Estimated by a model fitted to DFT

ML-r2SCAN+rVV10 gives F-43m ZnSe(111)A on P63/m PrBr3(10-10) a work of separation W_sep of 0.28 J m⁻².